Crystal  Space group  Case  Theory  Remark  Result
AlAs0.5625Sb0.4375/ZnSe0.625Te0.375 on In0.25Ga0.75As(110)  -  -  ML-HSE06 with spin–orbit coupling  this method failed a lab check  hole barrier from the first layer into the second 0.59 eV
PtSi$_{2}$O$_{6}$  P$\bar{1}$, #2  temperature: 300  ML-r2SCAN  -  mean lattice thermal conductivity with one isotope of each element at 300 K by the Boltzmann equation in r2SCAN 20.7 W/(m K)